Estimates, from a fitted model

For each compound: ML-estimated elastic constant C12 [GPa]; ML-estimated volume per atom [Å³]; ML-estimated elastic modulus [gigapascals]
Er0.02Tb0.98: 25.1 32.0 57
CoCrCs: 12.2 29.5 25.5
CMo: 225 10.25 546
Au2CaCl8 (I422): 10.5 26.9 16.6
I9LaYb2: 7.6 42.2 22.5
PrNi2B2O: 122 11.54 209
Ru13Sm: 169 14.73 337
F3KSr: 21.8 18.83 57
Re0.05Co0.95: 153 11.32 220
Ce2O7Zr2: 106 13.85 217
Ti0.7V0.3: 100 16.37 83
Al1.99Fe0.18Mg0.08Mn0.074O4Zn0.666: 169 9.60 263
Ca6I8Sn: 11.0 38.8 27.3
BaCo5 (P6/mmm): 70 15.94 93
Fe4.94Ru0.06Ge3 (P63/mcm): 120 12.88 150
B2CMnNi2: 154 8.90 239